Approximate values from a learned model for materials that may not exist (not first-principles results)

[ML-r2SCAN] Pt2GaAl [P21], Pt and Ga on each other's sites, charge: 0: energy to exchange two nearby atoms = 2.25 eV